# Properties predicted by machine learning (not first-principles results)

With an ML model of a dielectric-dependent hybrid + SOC, we obtain for Sr0.5Pb0.5TiO3/AgTa0.5Nb0.5O3 on Sr0.5Pb0.5Zr0.25Ti0.75O3(001) (remark: this method failed a lab check) a conduction band step from Sr0.5Pb0.5TiO3 to AgTa0.5Nb0.5O3 of -0.23 eV.
Calculations on amorphous Hf34Zr30Zn22Ti14 oxide with ML-r2SCAN (remark: a learned potential made the glass) yield a static k value of 21.2.
Calculations on Co/O site exchange in cobalt(II) oxide (P6_3/mmc, no. 194) (charge: 0) with ML-r2SCAN yield a formation energy of a close antisite pair of 11.26 eV.
With ML-r2SCAN+rVV10, we obtain for Cs3Y7S12 (Cm, no. 8) a heat of formation of -2.29 eV/atom.
Calculations on Cs2TiAs4 (Pnma, no. 62) with ML-r2SCAN+rVV10 yield a G of 12.1 GPa.
With ML-r2SCAN+rVV10, we obtain for the (0001) surface of Sc2FeGe2PdPt3 (P63/mmc) a work function φ of 4.26 eV.
With ML-r2SCAN, we obtain for the (10-12) surface of K2ZrAs2O6 (P-3m1) an ionization potential (IP) of 4.94 eV.
Calculations on the (21-34) Zn3Ta2N3 surface (R-3m, no. 166) with ML-RPBE yield a ΔE_H (RPBE) of -0.46 eV.
Calculations on R-3m Ge4As2Te7(0001) on P2/c InNbO4(110) with ML-r2SCAN+rVV10 (remark: this method failed a lab check) yield a work of interfacial separation of 0.37 J m⁻².
Calculations on the La_{Mg} defect in MgLaSbTe (R3m, no. 160) with ML-HSE06 (remark: further charges may be stable) yield a (+1/0) defect level above the top of the valence band of 1.21 eV.
Calculations on melt-quenched amorphous Hf0.53Te0.33Si0.14O2 with ML-r2SCAN+rVV10 (remark: a learned potential made the glass) yield a density ρ of 6.78 g/cc.
With ML-r2SCAN+rVV10 with HSE06 band edges, we obtain for P42/nmc ZrO2(001) on I4/mcm TlInTe2(110) a valence band step from TlInTe2 to ZrO2 of -3.96 eV.